Surrogate-model predictions

ML-r²SCAN gives Na migration by the vacancy mechanism in SiC [P63mc] (4H, on C's site, paired with a vacancy of C, charge +1) a migration barrier of 4.89 eV.